Machine-learning estimates, not calculations

surrogate r2SCAN+rVV10 gives hexagonal SrPd₅(101̄0) on top of tetragonal TaMoN(001) a separation work of 2.41 J/m².

surrogate r2SCAN+rVV10 gives monoclinic Ni₃Sn₄(100) on top of tetragonal Ba₂HfS₄(001) (remark: this method failed a lab check: work of separation) a separation work of 1.38 J/m².

surrogate r2SCAN+rVV10 predicts that P6/mmm NdGa2(0001) on C2/c SrGa4O7(100) (remark: this method failed a lab check: work of separation) has a separation work of 2.9 J/m².

surrogate r2SCAN+rVV10 gives I4/mcm CoSn2(101) on P4/mmm Ba2Nb5O9(001) a separation work of 1.1 J/m².